Estimates, from a fitted model

For each compound: ML-estimated phononic thermal conductivity [W/(m K)]; ML-estimated thermal conductivity [W/(m K)]; ML-estimated bulk modulus [GPa]; ML-estimated atomic volume [Å³]
Ge0.09Sn0.91Bi2Se4: 0.56 0.68 41.5 27.7
Zn2Ni3As: 3.02 27 139 12.72
NdPt2Zn3: 2.81 28 122 17.76
FeSi3: 8.7 10 150 13.07
ZrCo0.91Ir0.09Sb: 10.4 13 139 18.64
Ca(BeSb)2: 7.5 7.3 57 21.7
EuSr2Sb2: 1.57 1.9 34.0 36.8
Sr5Al2As6: 1.37 1.3 48.3 27.5
Cr0.34Fe0.66P2: 18.2 11 156 12.95
ordered SnTe0.5Se0.5: 0.85 1.0 38.6 29.3
MoSe1.76Te0.24: 14.5 15 48.9 20.7
Pr0.873Nd0.027P12Rh4: 8.4 6.5 164 15.66
Zn(CdSb)2: 0.70 1.2 46.2 26.4
Sr2CdSb2: 0.95 1.0 37.4 33.1
ZrSnP: 7.5 21 105 20.3
Li0.1TmAg0.9O2: 4.65 2.9 121 14.91